Estimates for ideal, clean interfaces

surrogate r2SCAN+rVV10 run on Pnma PdGe(101) on P4/mmm NbRu(110) finished: work of separation = 3.77 J/m²
surrogate r2SCAN+rVV10 run on I-42d CuInS2 (101) covered by Pm-3n V3Sn (110) (remark: this method failed a lab check: work of separation) finished: work of separation = 3.35 J/m²
surrogate r2SCAN+rVV10 run on P4/mmm FePt (100) covered by Fd-3m LaPt2 (100) finished: work of separation = 3.23 J/m²
surrogate r2SCAN+rVV10 run on P6/mmm ZrB2(11-20) on P4/nmm BaHI(001) (remark: this method failed a lab check: work of separation) finished: work of separation = 0.46 J/m²
surrogate r2SCAN+rVV10 run on P-3m1 Sm2O2Se (01-11) covered by P4/nmm LaCuOS (001) finished: work of separation = 1.06 J/m²
surrogate r2SCAN+rVV10 run on Pm-3m LaAlO3 (110) covered by Pa-3 MgSe2 (110) finished: work of separation = 1.04 J/m²
surrogate r2SCAN+rVV10 run on Fm-3m Pd(110) on P63/mmc Ti2AlN(10-10) finished: work of separation = 3.66 J/m²
surrogate r2SCAN+rVV10 run on Im-3m Li (111) covered by Pm-3n Nb3Au (111) finished: work of separation = 2.26 J/m²
surrogate r2SCAN+rVV10 run on R-3m PtCoO2 (01-12) covered by Pmmn Cu3Sn (001) finished: work of separation = 1.59 J/m²
surrogate r2SCAN+rVV10 run on Cd (0001)/Sr-terminated SrHfO3 (101) interface (remark: this method failed a lab check: a work of adhesion's change between two substrates) finished: work of separation = 0.68 J/m²
surrogate r2SCAN+rVV10 run on Fm-3m LiI (100) covered by Fd-3m LiGa (110) (remark: this method failed a lab check: work of separation) finished: work of separation = 0.36 J/m²
surrogate r2SCAN+rVV10 run on Cmcm LaRh (010) covered by R-3m PdCoO2 (01-12) finished: work of separation = 2.33 J/m²
surrogate r2SCAN+rVV10 run on P4/mmm TiAlN2(110) [rock salt (100)] on I4/mmm NbGa3(001) finished: work of separation = 1.74 J/m²
surrogate r2SCAN+rVV10 run on F-43m SiGe(110) on Fm-3m LaN(100) finished: work of separation = 1.33 J/m²
surrogate r2SCAN+rVV10 run on Pm-3m TbZn (100) covered by P6/mmm MgB2 (10-10) finished: work of separation = 3.61 J/m²
surrogate r2SCAN+rVV10 run on R-3 MgTiO3(0001) on Cmc21 Al4CO4(110) finished: work of separation = 1.64 J/m²
surrogate r2SCAN+rVV10 run on Fm-3m VN(100) on Fm-3m LaSb(100) finished: work of separation = 1.12 J/m²
surrogate r2SCAN+rVV10 run on Pm-3m TiRu (110) covered by P6/mmm TaB2 (0001) finished: work of separation = 5.44 J/m²
surrogate r2SCAN+rVV10 run on Fd-3m Si(110) on Pbcm TlF(001) finished: work of separation = 1.11 J/m²
surrogate r2SCAN+rVV10 run on Pmmn Cu3Ge (100) covered by Pm-3m LiTl (100) finished: work of separation = 1.57 J/m²
surrogate r2SCAN+rVV10 run on P-3m1 CaMg2As2 (0001) covered by Fm-3m GeTe (111) finished: work of separation = 0.74 J/m²
surrogate r2SCAN+rVV10 run on Fm-3m Au (100) covered by P4/mmm NbRu (110) finished: work of separation = 3.63 J/m²
surrogate r2SCAN+rVV10 run on I4/mmm Ba2ZrS4 (001) covered by P63/m Nb3Se4 (11-20) (remark: this method failed a lab check: work of separation) finished: work of separation = 0.51 J/m²
surrogate r2SCAN+rVV10 run on R-3c Zr3O (10-11) covered by Fm-3m ThN (111) finished: work of separation = 2.54 J/m²
surrogate r2SCAN+rVV10 run on Cu3Au (111)/BaF2 (110) interface (remark: this method failed a lab check: a work of adhesion's change between two substrates) finished: work of separation = 0.41 J/m²
surrogate r2SCAN+rVV10 run on P42/nmc ZrO2 (001) covered by I4/mmm Sr2TiO4 (001) finished: work of separation = 1.04 J/m²
surrogate r2SCAN+rVV10 run on R-3c CaCO3 (0001) covered by Fm-3m Ag (111) (remark: this method failed a lab check: work of separation) finished: work of separation = 0.47 J/m²
surrogate r2SCAN+rVV10 run on Tl (0001)/NbO (110) interface (remark: this method has passed no lab check, and failed one on pairs that react) finished: work of separation = 1.69 J/m²
surrogate r2SCAN+rVV10 run on P-62m CaAgAs (0001) covered by P4/nmm LaOF (101) finished: work of separation = 0.69 J/m²
surrogate r2SCAN+rVV10 run on F-43m InAs (110) covered by Fm-3m AcH2 (111) (remark: this method failed a lab check: work of separation) finished: work of separation = 1.17 J/m²
surrogate r2SCAN+rVV10 run on R-3m Sb (0001) covered by Fm-3m Cu (110) finished: work of separation = 1.35 J/m²
surrogate r2SCAN+rVV10 run on Fm-3m Na2Te (111) covered by P63/mcm Y5Si3 (0001) (remark: this method failed a lab check: work of separation) finished: work of separation = 0.93 J/m²